formula; space group; system; method; remark; result
trigonal Bi2LaLi2Na; P-3m1, No. 164; gold interstitial defect; an ML model of the study of a defect (r2SCAN+rVV10, against HSE06's band edges); further charges may be stable; defect's formation energy in mid-gap, under the growth that favours it 1.18 eV
tetragonal BeZnSe2; I-42d, No. 122; palladium-on-zinc substitution, in the growth that favours it most; ML-r2SCAN with HSE06 band edges; further charges may be stable; formation energy with Fermi level in mid gap 1.04 eV